Estimates for ideal, clean interfaces

[surrogate r²SCAN+rVV10] cubic LuIr₂ (110) deposited on orthorhombic Ti₃B₄ (001): interfacial work of separation = 4.6 J m-2
[surrogate r²SCAN+rVV10] tetragonal TiAlN₂ (001) [rock salt (100)] deposited on orthorhombic FeAs₂ (101) (remark: this method failed a lab check: work of separation): interfacial work of separation = 2.3 J m-2
[surrogate r²SCAN+rVV10] rhombohedral AlF₃ (0001) deposited on triclinic In₄Sn₃O₁₂ (001): interfacial work of separation = 1.9 J m-2
[surrogate r²SCAN+rVV10] tetragonal Hf₂Si (101) deposited on W (100) [Im3̄m]: interfacial work of separation = 5.3 J m-2
[surrogate r²SCAN+rVV10] orthorhombic Pd₂B (110) deposited on orthorhombic FeSe₂ (010) (remark: this method failed a lab check: work of separation): interfacial work of separation = 1.3 J m-2
[surrogate r²SCAN+rVV10] tetragonal BaO₂ (001) deposited on orthorhombic SrCO₃ (101): interfacial work of separation = 0.5 J m-2
[surrogate r²SCAN+rVV10] hexagonal MgB₂ (101̄0) deposited on cubic ZrO₂ (111) (remark: this method failed a lab check: work of separation): interfacial work of separation = 2.4 J m-2
[surrogate r²SCAN+rVV10] orthorhombic Ni₂Si (001) deposited on orthorhombic Ge₂ON₂ (100) (remark: this method failed a lab check: work of separation): interfacial work of separation = 2.9 J m-2